These calculated values have been blurred a little, so none is exact.

Property: transition level ε(+1/-1) measured from the VBM; system: the Hf(Ga)-Oᵢ complex in beta-Ga₂O₃ (C2/m, monoclinic); approximate HSE06 hybrid DFT value: 2.60 eV.
Result for the CdTe/HgₓCd₁₋ₓTe (x = 0.375) heterojunction (substrate: CdTe(110)), approximate HSE06 + spin-orbit coupling level, VBM of CdTe relative to Hg₀.₃₇₅Cd₀.₆₂₅Te: -0.3 eV.
Approximate HSE06 hybrid DFT binding energy of the complex ((Sn(C)–V(C))⁰ from Sn(C)⁰ + V(C)⁰, positive = bound) for Sn on C's site next to a vacancy of C in C (Fd-3m): 9.5 eV.
For a system consisting of the PbI₂/WSi₂N₄ vdW heterojunction, the approximate r2SCAN+rVV10 with HSE06 band edges CBM of PbI₂ relative to WSi₂N₄ is -1.41 eV.
In approximate PBE0, the binding energy of the complex ((Sc(Al)–V(N))⁻¹ from Sc(Al)⁰ + V(N)⁻¹, positive = bound) associated with the Sc(Al)-V(N) complex in AlN is about 1.55 eV.
System: the As(C)-Mg(C) complex in cubic diamond (C); functional: approximate HSE06 hybrid DFT; binding energy of the complex (neutral pair from neutral constituents, positive = bound): 4.68 eV.
For reference, the approximate HSE06 hybrid DFT metastable transition level ε(+6/+5) measured from the VBM for the C(O)-Sn(Hf) complex in monoclinic HfO₂ (P2₁/c, monoclinic) (remark: the host may rearrange around C_O–Sn_Hf(+6); C_O–Sn_Hf(+6) may not be converged) is 2.18 eV.
